tetragonal CsSi<sub>6</sub>Ta<sub>24</sub>Te<sub>24</sub> (P4/m, #83) by ML-r²SCAN+rVV10 -> elastic shear modulus 15 GPa
monoclinic As<sub>8</sub>Cs<sub>2</sub>Ge<sub>2</sub>Zn<sub>7</sub> (P2<sub>1</sub>/m, #11) by ML-r²SCAN+rVV10 -> elastic shear modulus 29 GPa